These notes report only estimates from a machine-learned model of what the named methods would give, not calculations or measurements. Some random noise has been added.

Based on surrogate HSE06, the total cluster binding energy for a vacancy with one Bi and two S on neighbouring lattice sites in Si (Fd-3m) (remark: all defects neutral) is estimated at 7.4 eV.
Surrogate HSE06 pair dissociation energy (energy needed to split the neutral pair into isolated neutral defects) for substitutional Cr on the Ge site directly beside interstitial Pd in SiGe, ordered as zinc blende (the real alloy is random): 1.7 eV.
If you need the neutral complex binding energy for C at an interstitial site and a single Fe interstitial in adjacent positions in the SiGe, ordered as zinc blende (the real alloy is random) lattice, surrogate HSE06 gives 1.77 eV.
Result for a defect pair in SiGe (F-43m) with one O atom in place of a host Ge atom next to As substituting for Si, surrogate HSE06 level, pair binding energy (neutral charge states, negative if unbound): 1.3 eV.
For the association energy (energy released on pairing, with all species neutral) for substitutional B on the Si site adjacent to Pd on a host lattice site in silicon, the surrogate HSE06 value is 0.13 eV.
Surrogate HSE06 predicts the attachment energy (one extra neutral interstitial joining a neutral cluster, positive if bound) for a single Hf interstitial held at a vacancy with two Mg on neighbouring lattice sites in Si (Fd-3m) to be about 2.1 eV.
Surrogate HSE06 | the complex formed when interstitial Zr joins a vacancy decorated with two Zn on adjacent substitutional sites in Ge (Fd-3m) | capture energy (drop in energy on adding one neutral interstitial to the neutral cluster) | 2.4 eV
